MgFeP2O7 (P-1) by ML-HSE06, on the structure from r2SCAN+U -> electronic permittivity 2.8